Approximate values: calculated results with some random noise added.

Based on approximate r2SCAN (Ansatz, on VASP's structure, k points: 4), the shift in the Schottky barrier for electrons for B substituting for Si in atomic plane 1 of the interface between amorphous Ti0.33(Si,Ge)0.67 and Si0.5Ge0.5 (site 1, coordinated by 2 Ge and 2 Si, sample 2) is estimated at 0.26 eV.
According to approximate r2SCAN (VASP, relaxed, spin orbit: False), the shift in the Schottky barrier for electrons for In substituting for Si in atomic layer 2 of the interface between amorphous Hf0.50Si0.50 and Si (site 4, coordinated by 1 Hf and 4 Si, sample 4) equals 0.25 eV.
Property: shift in the Schottky barrier for electrons; system: Sn_Ge at the a-Ti0.50(Si,Ge)0.50/Si0.5Ge0.5 contact (plane 4, site 5, 1 Ge + 3 Si neighbours, wide sample 3); approximate r2SCAN (VASP, relaxed) value: about -0.03 eV.
What does approximate HSE06 with spin–orbit coupling give for the shift in the Schottky barrier for electrons of As substituting for Si on the film side of the a-Ti0.33(Si,Ge)0.67/Si0.5Ge0.5 contact (site 7, coordinated to 4 Ti, 2 Ge and 2 Si, sample 4)? about 0.01 eV.
When In substituting for Ge in atomic layer 2 of the interface between amorphous Ni0.50Ge0.50 and Ge (site 4, coordinated by 1 Ni and 4 Ge, sample 2) is treated with approximate r2SCAN (VASP, relaxed, spin orbit: False), the shift in the Schottky barrier for electrons is 0.3 eV.
Method: approximate r2SCAN (VASP, relaxed, k points: 4); property: shift in the Schottky barrier for electrons; structure: Al for Si in plane 4 (site 1, with 4 Si as neighbours) at a contact of amorphous Ti0.50Si0.50 on Si, sample 14; value: about 0.57 eV.
Within the approximate r2SCAN (VASP, relaxed) approximation, the shift in the Schottky barrier for electrons for Ga for Ge in plane 4 (site 4, with 2 Ge and 2 Si as neighbours) at a contact of amorphous Ti0.50(Si,Ge)0.50 on Si0.5Ge0.5, sample 1 takes the value about 0.95 eV.
Checked the approximate r2SCAN (VASP, unrelaxed) shift in the Schottky barrier for electrons for P for Si in plane 5 (site 3, with 4 Si as neighbours) at a contact of amorphous Ti0.50Si0.50 on Si, wide sample 3 and got -0.35 eV.
Modelling the P impurity occupying Si site 1 in atomic plane 1 of an amorphous Ti0.50(Si,Ge)0.50 contact to Si0.5Ge0.5 (sample 4, neighbouring atoms: 2 Ti, 1 Ge and 3 Si) with approximate r2SCAN (Ansatz, unrelaxed, k points: 4), one finds that the shift in the Schottky barrier for electrons is about -0.16 eV.
Applied to an atom of indium inserted among 2 Ti and 8 Si neighbours in a void of the amorphous Ti0.50Si0.50 contact film on Si (sample no. 1, site no. 1), approximate HSE06 with spin–orbit coupling gives the shift in the Schottky barrier for electrons as about 0.0 eV.
For a-Ti0.50Ge0.50/Ge interface model 1 with Sb_Ge in plane 4 (site 1, 4 Ge in the first shell), approximate r2SCAN (VASP, relaxed, spin orbit: False) gives the shift in the Schottky barrier for electrons as about -0.70 eV.
At the approximate HSE06 with spin–orbit coupling level, the shift in the Schottky barrier for electrons for the B impurity occupying Si site 1 in the amorphous Hf0.50Si0.50 contact film on Si (sample 3, neighbouring atoms: 3 Hf and 2 Si) is 0.02 eV.
For the Sn impurity occupying Si site 4 in the amorphous Ti0.50Si0.50 contact film on Si (sample 3, neighbouring atoms: 7 Ti and 3 Si), the shift in the Schottky barrier for electrons at the approximate HSE06 with spin–orbit coupling level of theory is -0.03 eV.
Approximate r2SCAN (Ansatz, on VASP's structure, k points: 4) shift in the Schottky barrier for electrons for Ga for Si in the film (site 4, with 6 Ti and 2 Si as neighbours) at a contact of amorphous Ti0.50Si0.50 on Si, sample 15: about -0.12 eV.
Result for In substituting for Si on the film side of the a-Ti0.33(Si,Ge)0.67/Si0.5Ge0.5 contact (site 7, coordinated to 4 Ti, 2 Ge and 2 Si, sample 4), approximate r2SCAN (VASP, relaxed) level, shift in the Schottky barrier for electrons: -0.10 eV.
We report the approximate r2SCAN (VASP, relaxed) shift in the Schottky barrier for electrons for Ga substituting for Si in atomic plane 1 of the interface between amorphous Ti0.50(Si,Ge)0.50 and Si0.5Ge0.5 (site 1, coordinated by 2 Ge and 2 Si, sample 13) as 0.16 eV.
